formula	symmetry	theory	direct absorption at 589 nm [per μm]
Zn2CoF6	C2/c	ML-r2SCAN+U shifted to the HSE06 gap	0.0
K2Cu3(SeO3)4	P-1	ML-r2SCAN+U shifted to the HSE06 gap	0.0
CsCeHgTe3	Cmcm	ML-r2SCAN+rVV10 shifted to the HSE06 gap	0.2
Na2Co2GeSe6	C2/m	ML-r2SCAN shifted to the HSE06 gap	12.6
Si2O3F2	R-3m	ML-r2SCAN shifted to the HSE06 gap	0.0
KNaBeH4	P63	ML-r2SCAN shifted to the HSE06 gap	0.0
Na3Sr3AlP4	P63mc	ML-r2SCAN+rVV10 shifted to the HSE06 gap	1.4
La3AgHfS7	P63	ML-r2SCAN shifted to the HSE06 gap	0.0
AlCr2AgTe7Se	I-4m2	ML-r2SCAN shifted to the HSE06 gap	33.9
CaCd2SeS2	Cmc21	ML-r2SCAN+rVV10 shifted to the HSE06 gap	0.0
C4H3N3O	Pna21	ML-r2SCAN+rVV10 shifted to the HSE06 gap	0.0
HfW3Cl10	C2/m	ML-r2SCAN+rVV10 shifted to the HSE06 gap	0.0
RaGeSe3	C2/m	ML-r2SCAN+rVV10 shifted to the HSE06 gap	0.0
LiCaV5O14	P1	ML-r2SCAN+rVV10 shifted to the HSE06 gap	0.0
P24H24O2As6	P-1	ML-r2SCAN+rVV10 shifted to the HSE06 gap	0.0
Cs3ScSb2	Ibam	ML-r2SCAN+rVV10 shifted to the HSE06 gap	8.9
Li3Tl(NO3)4	P3221	ML-r2SCAN shifted to the HSE06 gap	0.0
Cs3La7H6PtI15	P21	ML-r2SCAN+rVV10 shifted to the HSE06 gap	3.0
SrCdMgSi2O7	P21	ML-r2SCAN shifted to the HSE06 gap	0.0
Ge13H16FNO	P21	ML-r2SCAN+rVV10 shifted to the HSE06 gap	0.0
(ZrO)(BrF5)(ZrO3)	P-1	ML-r2SCAN+rVV10 shifted to the HSE06 gap	0.0
ZnSn2SiO5	I4mm	ML-r2SCAN+rVV10 shifted to the HSE06 gap	0.1
RaSeO4	P21/c	ML-r2SCAN shifted to the HSE06 gap	0.0
ScIn9Rh2Se18	P21/m	ML-r2SCAN+rVV10 shifted to the HSE06 gap	8.7